compound, symmetry, case, functional, result
Mg4YLaCaSr, "P2/m, monoclinic", -, ML-r2SCAN, plasma frequency 3.0 eV
Ga3FeO6, "I-4, tetragonal", "neutral O monovacancy (V_{O}), in the oxygen-rich limit", ML-r2SCAN, formation energy 4.3 eV